Formula, Method, Interfacial separation [Å]
rhenium trioxide-structured ReO₃(110)/TiAl(101) interface, ML-r²SCAN+rVV10, 0.88